Estimated by a model fitted to DFT

crystal  space group  system  functional  result
hafnon, HfSiO4  -  nearest-neighbour pair of the Na-on-Si substitution and S substituting for O  ML-HSE06  binding energy (Fermi level at mid-gap) 0.75 eV
beta-Ga2O3  -  interstitial H with substitutional Mo on the Ga site as its nearest neighbour  estimated HSE06  neutral complex dissociation energy 0.1 eV
InGaZnO4  P2/m  Be atom occupying a Zn site paired with a Zr atom occupying an In site, an ordered alloy  estimated HSE06  neutral binding energy 0.08 eV
wurtzite AlN  -  oxygen substituting for nitrogen paired with a manganese atom at an interstitial site  ML-predicted HSE06  pair binding energy at total charge -1 1.11 eV
beta-Si3N4  -  Ba replacing a Si atom paired with an extra, interstitial K atom  ML-HSE06  pair binding energy at total charge +2 0.31 eV
monoclinic ZrO2  P21/c  La on Zr's site next to interstitial K  estimated HSE06  fixed-charge binding energy for La_Zr(-1) + K_i(+1) → La_Zr–K_i(0) 0.37 eV
baddeleyite-type HfO2  -  Mg occupying one Hf site directly beside one Ag atom in place of a host Hf atom  estimated HSE06  binding energy of the pair in charge state +1 0.86 eV
zinc-blende GaAs  -  single Ag atom replacing Ga and one N atom in an interstitial position side by side  ML-HSE06  binding energy (positive if they attract) (Fermi level at the conduction band's bottom) -0.38 eV
bixbyite Y2O3  -  P on Y's site next to Te on O's site  ML-HSE06  stabilization energy of the pair in P_Y(0) + Te_O(0) → P_Y–Te_O(0) 1.78 eV
zinc-blende AlAs  F-43m  nearest-neighbour pair of C at a site normally held by As and a single Ni atom replacing Al  ML-HSE06  pair binding energy at total charge -2 -0.55 eV
diamond cubic Si  Fd-3m  Ag-on-Si substitution as a nearest neighbour of one B atom in place of a host Si atom  ML-estimated HSE06  energy released by the reaction Ag_Si(0) + B_Si(-1) → Ag_Si–B_Si(-1) 0.27 eV
hexagonal La2O3  -  complex of W on the La site and a La atom at an interstitial site  ML-estimated HSE06  binding energy (positive if they attract) (W_La(+2) + La_i(+3) → W_La–La_i(+5)) -0.12 eV